Estimates, from a fitted model

# ML-estimated unit-cell parameter a [Angstrom]; ML-estimated average volume per atom [Å³]; ML-estimated formation enthalpy [eV/atom]; ML-estimated shear modulus [GPa]
Fe$_{0.3}$V$_{4.668}$Si$_{2.872}$Al$_{0.16}$ (P6$_{3}$/mcm, No. 193), 8.8, 13.28, -0.55, 108
NdSiAs (I4$_{1}$/amd, No. 141), 4.27, 22.1, -1.03, 51
Nd$_{2}$Mg$_{0.88}$Si$_{2.12}$ (neodymium magnesium silicide) (P4/mbm, No. 127), 7.5, 23.3, -0.73, 52
Tb$_{2}$Cs$_{3}$Cl$_{9}$ (terbium cesium chloride) (R$\bar{3}$c, No. 167), 9.4, 32.4, -2.57, 9.1
K3Cr2Br9 (P63/mmc), 7.4, 30.1, -1.45, 7.7
Ho$_{6}$NiSb$_{2}$ (holmium nickel antimonide) (P$\bar{6}$2m, No. 189), 8.5, 25.9, -0.76, 33.1
Mg-Sn-Rh compound MgSnRh$_{2}$ (Fm$\bar{3}$m, No. 225), 5.90, 15.39, -0.68, 71
Sr7Ni2S (P4/mbm), 10.8, 35.5, -0.49, 12.1
La$_{3}$Mo$_{3}$C$_{0.06}$N$_{0.94}$ (Fd$\bar{3}$m, No. 227), 13.5, 22.0, -0.39, 34.4
Nb$_{0.981}$Ge$_{0.1}$B$_{1.9}$ (P6/mmm, No. 191), 3.28, 9.24, -0.71, 204
SbIr (Pm-3m), 3.97, 18.78, -0.31, 65
La-Cd-Pd compound LaCdPd (P$\bar{6}$2m, No. 189), 7.7, 23.7, -0.69, 23.5
Co3Sn1.21Er0.79Se2 (R-3m), 5.58, 16.92, -0.58, 53
Pd$_{12}$As$_{7}$La$_{2}$ (P$\bar{6}$, No. 174), 9.8, 17.05, -0.69, 37.7
Al-Fe-Co compound AlFe$_{0.9}$Co$_{0.1}$ (Pm$\bar{3}$m, No. 221), 3.19, 12.34, -0.33, 89
Sr-Ca-Sc compound Sr$_{2}$CaSc$_{16}$ (R3m, No. 160), 8.0, 28.1, -0.06, 22.3
Cu$_{7}$P$_{6}$S$_{13}$ (R3, No. 146), 6.30, 18.69, -0.30, 26.5
NdMn$_{3.23}$Fe$_{2.77}$Ge$_{6}$ (neodymium manganese iron germanide) (P6/mmm, No. 191), 5.77, 14.78, -0.32, 80
EuBa2TaO6 (Fm-3m), 8.4, 15.35, -3.44, 68
BaFe2P1.06As0.94 (I4/mmm), 3.93, 19.15, -0.77, 49.9
CeNbCu4 (P6/mmm), 5.22, 15.87, -0.13, 43.1
Hf0.9Fe0.1S2 (P-3m1), 3.67, 21.9, -1.67, 26.8
ordered Ba$_{1.5}$Ca$_{0.5}$SiO$_{4}$ (P$\bar{3}$m1, No. 164), 5.93, 15.03, -3.40, 49.1
Sr-Cu-K compound SrCuK (P6$_{3}$/mmc, No. 194), 5.83, 41.4, -0.01, 5.2